All values below are estimates from a machine-learned model of what the named method would give, not calculations or measurements. Some random noise has been added.

With exchange and correlation described by ML-predicted r²SCAN, the interface segregation energy (referenced to the dopant inside the semiconductor, negative if the best interface site attracts it) for one O atom in an interstitial position at the SrSi (relaxed from COD 1538529)/Ge (100) interface (remark: an idealized interface) is -2.45 eV.
The short answer is that the ML-predicted r²SCAN relaxed film-substrate work of separation for Cu (111)/WO₃ (010) with 4.5e14 C atoms per square centimetre between film and substrate (remark: not checked against measurements) is 0.49 J m-2.
The ML-predicted HSE pair binding energy (positive means attraction) for neutral pair from neutral constituents for a La–Se defect pair (La_{Si}–Se_{Si}) in Si is 2.8 eV.
When the Ag (001)/Ti₂N (101) junction incorporating H at a coverage of 1/3 ML (remark: this method has passed no lab check, and failed one on pairs that react) is treated with ML-predicted r2SCAN+rVV10, the impurity-modified work of separation is about 2.09 J m-2.
According to ML-predicted HSE, the association energy for neutral defects (> 0 is attractive) for a silver interstitial defect neighboring a nitrogen interstitial defect in wurtzite zinc oxide equals about 2.2 eV.
For a system consisting of an interface between GdSi₂ and Si (100) containing the Se_Si substitutional defect (remark: an idealized interface), the ML-predicted r²SCAN dopant segregation energy (best interface site relative to the semiconductor interior, negative if the interface is preferred) is -2.9 eV.
The entry for Ba on Si's site next to interstitial N in diamond cubic Si (Fd-3m) records the ML-predicted HSE E$_b$ (energy cost of separating the pair) for neutral pair from neutral constituents as 2.46 eV.
Result for an interface holding O impurities at 4.0e14 cm⁻² between Ga (010) and WSi-ended W₅Si₃ (110) (remark: not checked against measurements), ML-predicted r²SCAN level, relaxed work of separation (cost per unit area of detaching the film, with the impurity on the more favourable face): 2.09 J m-2.
What does ML-predicted r²SCAN give for the work of separation of the K (110)/MgO (110) boundary decorated with Cl at a dose of 1.2e15 cm^-2 (remark: not checked against measurements)? 0.02 J m-2.
As for the Ni (001)-on-N-ended ε-TaN-structured TaN (112̄1) interface carrying N at an areal density of 8.6 nm^-2 (remark: not checked against measurements), the film-substrate work of separation (including relaxation, with the impurity remaining on the surface where it is more stable) with ML-predicted r²SCAN comes out at 2.35 J m-2.
Method: ML-predicted r2SCAN+rVV10; property: relaxed work of separation; structure: an overlayer of Au (111) on TiO2-ended SrTiO₃ (001) with 13.2 atoms of H per square nanometre at the buried interface (remark: this method failed a lab check: a work of adhesion's change between two substrates); value: about 0.56 J m-2.
This section concerns an interface holding a sheet density of 7.4e14 S atoms per cm² between Cd (0001) and TiO2-ended BaTiO₃ (001) (remark: not checked against measurements), whose interfacial work of separation (both surfaces relaxed, impurity retained by the one that binds it more strongly) in ML-predicted r²SCAN is about 0.7 J m-2.
We report the ML-predicted r2SCAN+rVV10 work of separation for a film of Al (111) on VB (101) with 4.4e14 atoms/cm² of F at the interface (remark: this method has passed no lab check, and failed one on pairs that react) as about 2.82 J m-2.
The table lists the ML-predicted r²SCAN energy of segregation (dopant at the optimal interface site minus dopant in the semiconductor) for interstitial F at the Si (100) face beneath a layer of RhGe (remark: an idealized interface) as -2.0 eV.
In this work, the dopant segregation energy (positive if the dopant prefers the semiconductor interior to every interface site) for W at an interstitial site at the boundary between Si (111) and a film of WP₂ (remark: an idealized interface) at the ML-predicted r²SCAN level is -3.4 eV.
The ML-predicted HSE data give the E_b for neutral defects (positive if bound) for the F(O)–Na(Ge) center in rutile germanium dioxide (P42/mnm) as 4.8 eV.
